Properties predicted by machine learning (not simulated directly)

Formula; Space group; Case; Theory; Result
BiInTeO6; P-31c; at 300 K; ML-r2SCAN+U; κL (isotopically pure) 4 W/(m·K)
CuGa3O6 (copper gallium oxide); Pc; at 300 K; ML-r²SCAN; κL (isotopically pure) 9 W/(m·K)
HfTi2O6 (hafnium titanium oxide); Cmc21; -; ML-r²SCAN; directionally averaged lattice thermal conductivity κl at room temperature for a monoisotopic composition (Peierls–Boltzmann equation, r2SCAN) 3 W/(m·K)
HgCo3Ga3Se4S6; P21; temperature: 300; ML-r2SCAN+rVV10; directionally averaged lattice thermal conductivity κl at room temperature for a monoisotopic composition (Peierls–Boltzmann equation, r2SCAN) 2.6 W/(m·K)
K2Y2PuS6 (potassium yttrium plutonium sulfide); C2/m; at 300 K; ML-r2SCAN+rVV10; κL (isotopically pure) 2.7 W/(m·K)
ScGeSbO6; P-43m; temperature: 300; ML-r²SCAN; directionally averaged lattice thermal conductivity κl at room temperature for a monoisotopic composition (Peierls–Boltzmann equation, r2SCAN) 19 W/(m·K)
Co2SClO3F; Pnma; at 300 K; ML-r2SCAN+U; κL (isotopically pure) 2.6 W/(m·K)
SrZn3O4 (strontium zinc oxide); P21; at 300 K; ML-r²SCAN; κL (isotopically pure) 4 W/(m·K)
LaSc3Te6 (lanthanum scandium telluride); C2/m; temperature: 300; ML-r²SCAN; directionally averaged lattice thermal conductivity κl at room temperature for a monoisotopic composition (Peierls–Boltzmann equation, r2SCAN) 2.4 W/(m·K)
Sr3Al2N4 (strontium aluminum nitride); Pnna; at 300 K; ML-r²SCAN; κL (isotopically pure) 4 W/(m·K)
SrK2SF3; P21/m; at 300 K; ML-r²SCAN; κL (isotopically pure) 1.7 W/(m·K)
PdHf2O6 (palladium hafnium oxide); P212121; at 300 K; ML-r2SCAN+U; κL (isotopically pure) 8 W/(m·K)
Tl6CrO12; R-3; at 300 K; ML-r²SCAN; κL (isotopically pure) 1.5 W/(m·K)
Tl2HfS3 (thallium hafnium sulfide); P21/m; at 300 K; ML-r2SCAN+rVV10; κL (isotopically pure) 1.0 W/(m·K)
Sr2YNbO6; P21/c; -; ML-r²SCAN; directionally averaged lattice thermal conductivity κl at room temperature for a monoisotopic composition (Peierls–Boltzmann equation, r2SCAN) 2.9 W/(m·K)
barium tetragermanate; I-4m2; at 300 K; ML-r²SCAN; κL (isotopically pure) 4 W/(m·K)
CaAl2S4; Fddd; at 300 K; ML-r²SCAN; κL (isotopically pure) 2.7 W/(m·K)
Al5As3Te3; Pmm2; -; ML-r2SCAN+rVV10; directionally averaged lattice thermal conductivity κl at room temperature for a monoisotopic composition (Peierls–Boltzmann equation, r2SCAN) 11 W/(m·K)
scandium carbodiimide; R-3c; temperature: 300; ML-r²SCAN; directionally averaged lattice thermal conductivity κl at room temperature for a monoisotopic composition (Peierls–Boltzmann equation, r2SCAN) 5 W/(m·K)
Sn3AuOs8Ga9Sb6; P21; temperature: 300; ML-r²SCAN; directionally averaged lattice thermal conductivity κl at room temperature for a monoisotopic composition (Peierls–Boltzmann equation, r2SCAN) 3 W/(m·K)
Sr2CaSb2; Cmc21; -; ML-r2SCAN+rVV10; directionally averaged lattice thermal conductivity κl at room temperature for a monoisotopic composition (Peierls–Boltzmann equation, r2SCAN) 1.2 W/(m·K)
RbZn2AlS4 (rubidium zinc aluminum sulfide); Pmn21; temperature: 300; ML-r2SCAN+rVV10; directionally averaged lattice thermal conductivity κl at room temperature for a monoisotopic composition (Peierls–Boltzmann equation, r2SCAN) 2.3 W/(m·K)
GaScY4H2O8; Ia-3; at 300 K; ML-r²SCAN; κL (isotopically pure) 4 W/(m·K)
ZnScInO4 (zinc scandium indium oxide); Imma; at 300 K; ML-r²SCAN; κL (isotopically pure) 15 W/(m·K)
ZnCr2Se4 (zinc chromium selenide); Cm; at 300 K; ML-r2SCAN+rVV10; κL (isotopically pure) 8 W/(m·K)
lanthanum orthotantalate; Pbca; at 300 K; ML-r²SCAN; κL (isotopically pure) 2.7 W/(m·K)
Ca3Ga3N5 (calcium gallium nitride); P-1; -; ML-r²SCAN; directionally averaged lattice thermal conductivity κl at room temperature for a monoisotopic composition (Peierls–Boltzmann equation, r2SCAN) 4 W/(m·K)
BiNbNaKO6; P-1; at 300 K; ML-r²SCAN; κL (isotopically pure) 1.8 W/(m·K)
Ba4Mg2Pb3O10 (barium magnesium lead oxide); P1; at 300 K; ML-r²SCAN; κL (isotopically pure) 1.3 W/(m·K)
CaBa2B2S6; C2/m; at 300 K; ML-r²SCAN; κL (isotopically pure) 1.3 W/(m·K)
FeCu3PtO5; R-3m; at 300 K; ML-r²SCAN; κL (isotopically pure) 24 W/(m·K)
TiScCs2O3N; P21/m; -; ML-r2SCAN+rVV10; directionally averaged lattice thermal conductivity κl at room temperature for a monoisotopic composition (Peierls–Boltzmann equation, r2SCAN) 2.3 W/(m·K)